Estimates from a network trained on simulations for possibly hypothetical materials (not simulated directly):

formula; space group; theory; ρ_calc [g/cm^3]
CuNa2GeS4; Pmma, No. 51; ML-r2SCAN+rVV10; 2.98
Yb6CdHg2Se4O8; Fd-3m, No. 227; ML-r2SCANh; 9.3
MgC6F; P63/mmc, No. 194; ML-DFT (r2SCAN); 2.50
Hf8Ti2C5N5; I4/m; ML-DFT (r2SCAN); 11.7
Na4SO4; I-42m, No. 121; ML-DFT (r2SCAN); 2.33
La2GeF2; P-3m1, No. 164; ML-r2SCAN+rVV10; 5.93
Cu2MgO4; P1; ML-hybrid DFT (HSE06); 4.93
Ni5GaBi; P4/mmm, No. 123; ML-DFT (r2SCAN); 10.0
SrPm6SbAsO15; C2/m, No. 12; ML-DFT (r2SCAN); 6.64
PdSi2; Cm, No. 8; ML-DFT (r2SCAN); 5.60
La5Pa7Te14P7; P4bm, No. 100; ML-DFT (r2SCAN); 7.41
RhPd3Pt2; P4/mmm, No. 123; ML-DFT (r2SCAN); 15.1